Crystal, Symmetry, System, Theory, Result
(321) cubic LiSc3Zn4 surface, Im-3m, -, ML-r²SCAN, r2SCAN Ead(OH) -2.50 eV
(0001) hexagonal NTiZr2 surface, P63/mmc, -, an ML model of the study of adsorption in HSE06 (starting from r2SCAN's structures), DFT-HSE06 adsorption energy of atomic oxygen -3.66 eV
(31-2) monoclinic Ir8O3 surface, C2/m, -, ML-RPBE, H adsorption energy (RPBE) -0.45 eV
(102) tetragonal aluminum orthoarsenate surface, P-421m, -, ML-r²SCAN, adsorption energy E_ads of N at the r2SCAN level 2.49 eV
(001) tetragonal Cr3GeN2 surface, P4/nmm, -, ML-r²SCAN, r2SCAN Ead(HCOO) -1.36 eV
(20-1) monoclinic As5Te2 surface, C2/m, -, ML-RPBE, H adsorption energy (RPBE) 0.68 eV
Y2Rh2Zr, P4/mbm, (001) surface, an ML model of the study of adsorption in HSE06 (starting from r2SCAN's structures), ΔE_ads(CO) at the HSE06 level -2.35 eV
Tc5Al4Ge6, I4, (001) surface, ML-RPBE, H adsorption energy (RPBE) -0.33 eV
(113) tetragonal Au5Cu4Mn surface, P4/mmm, -, ML-RPBE, OH adsorption energy (RPBE) 0.08 eV
ZrMn3B2, P6/mmm, (10-12) surface, ML-RPBE, Cl adsorption energy (RPBE) -1.99 eV
(20-21) hexagonal GaTi2 surface, P63/mmc, -, an ML model of the study of adsorption in HSE06+D4 (starting from r2SCAN's structures), hydrogen adsorption energy E_ads at the HSE06-D4 level -1.43 eV
(113) tetragonal MgSn2Y surface, P4/mmm, -, ML-RPBE, S adsorption energy (RPBE) -1.58 eV
(001) tetragonal MgSn4 surface, I4/m, -, ML-RPBE, Cl adsorption energy (RPBE) -0.70 eV
(101) orthorhombic BaPd2Zn5 surface, Immm, -, ML-r²SCAN, adsorption energy E_ads of H at the r2SCAN level -0.18 eV
(0001) rhombohedral CFeGe3Nb2U surface, R3m, -, ML-r²SCAN, r2SCAN Ead(CO) -1.93 eV
(111) cubic Ba2Se6WZn surface, Fm-3m, -, an ML model of the study of adsorption in HSE06 (starting from r2SCAN's structures), ΔE_ads(OH) at the HSE06 level 0.42 eV